All results below come from a machine-learned surrogate that estimates what the named method would give; none is a calculation or measurement. Some random noise has been added.

For the 1NN complex of Sc substituting for Si with Sc on a host lattice site in silicon, we find the ML-HSE06 defect-pair binding energy (all species neutral, positive for attraction) to be 2.66 eV.
For reference, the ML-HSE06 complex binding energy (sum of the two neutral formation energies minus that of the neutral pair) for ZnSe containing interstitial Ni and an extra Nb atom between lattice sites as nearest neighbours is 1.6 eV.
Using ML-r2SCAN, we find that the interfacial dopant segregation energy for the Re/Si(001) heterointerface hosting a single Se atom replacing Si (remark: an idealized interface) is -1.9 eV.
Within ML-r2SCAN, the relaxed work of separation for the Na(110)/TaN(001) (rock salt structure) interface after the addition of 13.0 atoms of S per square nanometre (remark: not checked against measurements) comes to 0.8 J/m2.
Our ML-r2SCAN+rVV10 estimate of the interfacial work of separation for K(110) on Ta-ended tungsten carbide-type TaN(0001) with C impurities at 2.5e14 cm⁻² between them (remark: this method has passed no lab check, and failed one on pairs that react) is about 1.31 J/m2.
The ML-HSE06 prediction for the binding energy (energy released when two neutral defects form a neutral pair) of the 1NN complex of the W-on-Si substitution with an extra Fe atom between lattice sites in SiGe is about 2.38 eV.
The ML-r2SCAN number for the separation energy per unit area (after relaxation, impurity kept on the side that minimizes the energy) of an interface holding Mn at 6.8 atoms per nm² between Al3Sc(111) and ZrC(001) (rock salt structure) (remark: not checked against measurements) is 3.2 J/m2.
In this work, the binding energy (separated minus paired, all defects neutral) for a single Sc interstitial adjacent to B on the Hf sublattice in hafnon, HfSiO4 at the ML-HSE06 level is about 9.22 eV.
Turning to a defect pair in SiGe (F-43m) with Bi occupying one Si site next to vanadium substituting for Ge, the ML-HSE06 neutral-state binding energy amounts to 1.4 eV.
The value we adopt for the ML-HSE06 binding energy (drop in energy from two distant neutral defects to one neutral pair) of Ba occupying one Si site and one Li atom in an interstitial position side by side in SiGe (F-43m) is 1.99 eV.
We consider Pd(001) in contact with baddeleyite-type HfO2(-111) across an interface containing 1.1e15 atoms/cm² of F (remark: not checked against measurements), for which the ML-r2SCAN separation energy per unit area (after relaxation, impurity kept on the side that minimizes the energy) is about 1.21 J/m2.
For the Zr_i defect added to the GaV complex in silicon, ML-HSE06 gives the interstitial trapping energy (energy before capture minus energy after, neutral charge states throughout) as 3.0 eV.
This section concerns Zn(0001) on LiCl(001) (rock salt structure) with H at a dose of 1.3e15 cm^-2 where the two meet (remark: this method failed a lab check: a work of adhesion's change between two substrates), whose interfacial work of separation in ML-r2SCAN+rVV10 is 0.3 J/m2.
